Estimates, from a fitted model

Columns: ML-estimated refractive index; ML-estimated Young's modulus [GPa]; ML-estimated static dielectric constant
zinc magnesium indium sulfide (Zn$_{0.99}$Mg$_{0.01}$In$_{2}$S$_{4}$) 2.52, 58, 13
cesium manganese bismuth hydride (Cs$_{7}$Mn$_{2}$Bi$_{2}$H$_{17}$) 2.05, 21.1, 9
TeH$_{8}$C$_{2}$Br$_{6}$ 1.87, 11.0, 5.0
lanthanum rhenium iridium oxide (La$_{3}$Re$_{0.99}$Ir$_{0.01}$O$_{8}$) [P2$_{1}$/m] 2.18, 140, 21
CaIr$_{2}$(BO$_{4}$)$_{2}$ 2.20, 157, 10
zinc cadmium tungsten oxide (Zn$_{0.79}$Cd$_{0.21}$WO$_{4}$) 2.17, 125, 15
Ca$_{3}$B$_{2}$Ge$_{3}$O$_{12}$ 1.75, 156, 10
rhodium bromide (RhBr$_{3}$) 2.62, 35.1, 6.4
Li$_{2}$O$_{12}$Se$_{3}$Sr$_{2}$ 1.65, 66, 8
Sn2GeP4Se14 3.11, 28.6, 16
HFeGe3O8 1.92, 148, 12
VZnK0.6Ag0.4O4 1.93, 61, 9
ZnTe$_{0.85}$S$_{0.15}$ 2.70, 65, 10
SnI$_{6}$O$_{3}$F$_{4}$ 2.31, 25.4, 9
Mg(GaF$_{4}$)$_{2}$ 1.42, 100, 6.1
lanthanum cadmium oxide (La$_{2}$Cd$_{2}$O$_{5}$) 2.10, 113, 25
rubidium europium fluoride (RbEu$_{2}$F$_{7}$) 1.50, 66, 7.7
SrIrF6 1.61, 56, 6.9
KSmSiO$_{4}$ 1.75, 113, 11
B$_{4}$SbF$_{9}$ 1.44, 12.5, 5.1
RbSi$_{3}$BiO$_{8}$ 1.70, 78, 9
Sr$_{3}$Al$_{2}$Ge$_{3}$O$_{12}$ 1.78, 202, 9
BeGaSiO$_{4}$(OH) 1.70, 200, 7.0
K$_{2}$Eu$_{5}$Ru$_{4}$S$_{2}$O$_{22}$ 2.10, 115, 14
Si$_{0.95}$V$_{0.05}$O$_{2}$ 1.57, 102, 5.1
CsTeO$_{2}$F 1.73, 30.1, 10
Zn$_{3}$H$_{22}$C$_{2}$I$_{6}$N$_{10}$ 1.75, 17.0, 5.3
silver palladium chloride (Ag$_{2}$PdCl$_{6}$) 2.66, 22.8, 8
Fe$_{1.05}$Mn$_{0.01}$Ge$_{0.48}$Ir$_{0.48}$H$_{6}$O$_{6}$ 1.83, 81, 10
CoAlSiO$_{4}$(OH) 1.75, 190, 7.8
Zr0.08Ti0.92PbO3 2.50, 112, 120
Ca0.006Mg0.014In0.0008Fe0.0092Co0.97CO3 1.84, 140, 7.7